Machine-learning estimates, not calculations

{"formula": "Ir (001)/Ti₂N (111) interface", "xc": "estimated r²SCAN+rVV10", "remark": "this method has passed no lab check, and failed one on pairs that react", "work of separation W_sep [J/m^2]": 4.7}